1. Ga2GeO5 (space group P-42m): ML-r2SCAN+U elastic shear modulus 68 GPa
2. Ni4Al2TiHf3 (space group Fmm2): ML-r2SCAN meta-GGA elastic shear modulus 55 GPa